Surrogate-model predictions

Compound & Theory & Remark & Result \\
\hline
orthorhombic Ag2O3(110)/orthorhombic ScAlN2(010) [wurtzite (10-10)] & ML-estimated r2SCAN+rVV10 & - & work per unit area to separate the interface into two free surfaces 3.46 J/m^2 \\
hexagonal WC(10-11)/palmierite-type Ba3P2O8(0001) & ML-estimated r2SCAN+rVV10 & this method failed a lab check: work of separation & work per unit area to separate the interface into two free surfaces 0.76 J/m^2 \\
cubic CoAl(111)/hexagonal YSi2(10-10) & ML-estimated r2SCAN+rVV10 & - & work per unit area to separate the interface into two free surfaces 4.6 J/m^2 \\
Fm-3m Al(100) on I4/mcm SrS2(001) & ML-estimated r2SCAN+rVV10 & this method failed a lab check: work of separation & work per unit area to separate the interface into two free surfaces 1.63 J/m^2 \\
hexagonal SrAgP(10-10)/tetragonal GeO2(100) & ML-estimated r2SCAN+rVV10 & - & work per unit area to separate the interface into two free surfaces 0.68 J/m^2 \\
Ce(001) coating on Si-terminated 312 MAX-type Ti3SiC2(0001) & ML-estimated r2SCAN+rVV10 & this method has passed no lab check, and failed one on pairs that react & reversible work per unit area to separate the interface into two free surfaces 3.42 J/m^2 \\
CsCl-type YAg(110)/hexagonal BaAg5(11-21) & ML-estimated r2SCAN+rVV10 & - & work per unit area to separate the interface into two free surfaces 1.83 J/m^2 \\
Ca(001) coating on anti-rutile-type Ti2N(111) & ML-estimated r2SCAN+rVV10 & this method has passed no lab check, and failed one on pairs that react & reversible work per unit area to separate the interface into two free surfaces 1.58 J/m^2 \\
hexagonal Sr(0001)/trigonal GeO2(10-10) & ML-estimated r2SCAN+rVV10 & this method failed a lab check: work of separation & work per unit area to separate the interface into two free surfaces 3.83 J/m^2 \\
body-centered cubic Ta(110)/cubic Mo3Si(111) & ML-estimated r2SCAN+rVV10 & - & work per unit area to separate the interface into two free surfaces 4.65 J/m^2 \\
orthorhombic Ca2Sn(100)/zircon-type ThSiO4(110) & ML-estimated r2SCAN+rVV10 & - & work per unit area to separate the interface into two free surfaces 1 J/m^2 \\
bct In(101)/face-centered cubic Pt(100) & ML-estimated r2SCAN+rVV10 & - & work per unit area to separate the interface into two free surfaces 3.86 J/m^2 \\
tetragonal Ir3Si(110)/orthorhombic ZrSi(001) & ML-estimated r2SCAN+rVV10 & - & work per unit area to separate the interface into two free surfaces 5.21 J/m^2 \\
tetragonal CuAu(001)/tetragonal BaNb7O9(001) & ML-estimated r2SCAN+rVV10 & - & work per unit area to separate the interface into two free surfaces 1.83 J/m^2 \\
P6222 TaGe2(0001) on F-43m AlSb(111)B & ML-estimated r2SCAN+rVV10 & this method failed a lab check: work of separation & work per unit area to separate the interface into two free surfaces 1.52 J/m^2 \\
cubic Ir(111)/cubic BaS(100) & ML-estimated r2SCAN+rVV10 & this method failed a lab check: work of separation & work per unit area to separate the interface into two free surfaces 1.42 J/m^2 \\